Machine-learning estimates, not calculations

ML-predicted r2SCAN+rVV10 run on FeAl₆(111) grown on Li(100) finished: work of separation = 1.7 J/m2
ML-predicted r2SCAN+rVV10 run on Fm-3m ScSe(100) on Cmcm ZrSi2(010) finished: work of separation = 3.2 J/m2
ML-predicted r2SCAN+rVV10 run on P63/mmc SrIn2P2(0001) on R-3m NaYS2(0001) finished: work of separation = 0.4 J/m2
ML-predicted r2SCAN+rVV10 run on monoclinic MoO₂(101̄) grown on PdSi(011) finished: work of separation = 1.5 J/m2
ML-predicted r2SCAN+rVV10 run on P63/mmc Tm(0001) on P63mc CdS(10-10) (remark: this method failed a lab check: work of separation) finished: work of separation = 2.2 J/m2
ML-predicted r2SCAN+rVV10 run on V(110) grown on Ta₆S(100) finished: work of separation = 4.3 J/m2
ML-predicted r2SCAN+rVV10 run on P63/mmc Ti(0001) on P6222 TaGe2(0001) finished: work of separation = 4.9 J/m2
ML-predicted r2SCAN+rVV10 run on C2/m TaSb2(10-1) on P63/mmc Mg(0001) finished: work of separation = 1.1 J/m2
ML-predicted r2SCAN+rVV10 run on Mo₂N(001) grown on HgIn(011̄2) finished: work of separation = 1.9 J/m2
ML-predicted r2SCAN+rVV10 run on CaSe(100) grown on InSb(100) finished: work of separation = 0.4 J/m2
ML-predicted r2SCAN+rVV10 run on ScB₂(101̄1) grown on Zr(0001) finished: work of separation = 3.7 J/m2
ML-predicted r2SCAN+rVV10 run on Ba₃P₂O₈(0001) grown on Te₂O₅(101̄) finished: work of separation = 0.4 J/m2